ML estimates.

- iron-cobalt-boron glass (53 at.% Fe, 26 at.% Co and 21 at.% B): ML-r²SCAN (remark: a learned potential made the glass; the modulus is about 15% above a fully relaxed glass's) elastic modulus 180 GPa
- amorphous (Si0.71Zr0.29)O2: ML-r2SCAN+rVV10 (remark: a learned potential made the glass) elastic modulus 70 GPa
- amorphous Hf68Si32: ML-r²SCAN (remark: a learned potential made the glass; the modulus is about 15% above a fully relaxed glass's) elastic modulus 143 GPa
- amorphous C57H43 at 1.944 g/cm³: ML-r2SCAN+rVV10 (remark: a learned potential made the glass) elastic modulus 155 GPa
- zirconium-calcium glass (68 at.% Zr and 32 at.% Ca): ML-r²SCAN (remark: a learned potential made the glass; the modulus is about 15% above a fully relaxed glass's) elastic modulus 37.4 GPa
- aluminum-carbon glass (68 at.% Al and 32 at.% C, mass density 2.841 g cm⁻³): ML-r2SCAN+rVV10 (remark: a learned potential made the glass) elastic modulus 214 GPa
- amorphous Ba46Ta33Nb21 oxide: ML-r2SCAN+rVV10 (remark: a learned potential made the glass) elastic modulus 51.6 GPa
- amorphous P30.3Ge3O36.7N30: ML-r2SCAN+rVV10 (remark: a learned potential made the glass) elastic modulus 110 GPa
- amorphous Si52Ti34B7Cu7 oxynitride with 16% N: ML-r2SCAN+rVV10 (remark: a learned potential made the glass) elastic modulus 89 GPa
- amorphous Sb49P40S11: ML-r2SCAN+rVV10 (remark: a learned potential made the glass) elastic modulus 33.1 GPa
- amorphous zirconium-hydrogen (67 at.% Zr and 33 at.% H, mass density 1.779 g cm⁻³): ML-r2SCAN+rVV10 (remark: a learned potential made the glass) elastic modulus 77 GPa
- amorphous Nb-Zr-Al-O (cation ratio Nb:Zr:Al = 53:32:15): ML-r2SCAN+rVV10 (remark: a learned potential made the glass) elastic modulus 98 GPa
- amorphous indium-arsenic-tellurium-selenium (18 at.% In, 37 at.% As, 28 at.% Te and 17 at.% Se): ML-r2SCAN+rVV10 (remark: a learned potential made the glass) elastic modulus 24.9 GPa
- amorphous Sb15Zr12Se73: ML-r2SCAN+rVV10 (remark: a learned potential made the glass) elastic modulus 21.3 GPa
- amorphous titanium-tellurium (7 at.% Ti and 93 at.% Te): ML-r2SCAN+rVV10 (remark: a learned potential made the glass) elastic modulus 19.9 GPa
- amorphous Hf67Y24Ti9 oxide: ML-r2SCAN+rVV10 (remark: a learned potential made the glass) elastic modulus 138 GPa
- amorphous Bi-Zr-O (cation ratio Bi:Zr = 65:35): ML-r2SCAN+rVV10 (remark: a learned potential made the glass) elastic modulus 63 GPa
- amorphous nickel-boron-phosphorus (36 at.% Ni, 33 at.% B and 31 at.% P): ML-r²SCAN (remark: a learned potential made the glass; the modulus is about 15% above a fully relaxed glass's) elastic modulus 132 GPa
- amorphous Zn-Ti-Mg-W-O (cation ratio Zn:Ti:Mg:W = 41:22:19:18): ML-r2SCAN+rVV10 (remark: a learned potential made the glass) elastic modulus 86 GPa
- amorphous Zn-Na-Al-Ga-O (cation ratio Zn:Na:Al:Ga = 59:18:15:8): ML-r2SCAN+rVV10 (remark: a learned potential made the glass) elastic modulus 80 GPa
- cobalt-iron-boron glass (52 at.% Co, 28 at.% Fe and 20 at.% B): ML-r²SCAN (remark: a learned potential made the glass; the modulus is about 15% above a fully relaxed glass's) elastic modulus 179 GPa
- amorphous Te73Bi14Al7Mg6 oxide: ML-r2SCAN+rVV10 (remark: a learned potential made the glass) elastic modulus 45.7 GPa
- amorphous Al-La-Zr-Y-O (cation ratio Al:La:Zr:Y = 37:33:18:12): ML-r2SCAN+rVV10 (remark: a learned potential made the glass) elastic modulus 106 GPa
- amorphous Si47H27N18Y8 at 2.206 g/cm³: ML-r2SCAN+rVV10 (remark: a learned potential made the glass) elastic modulus 93 GPa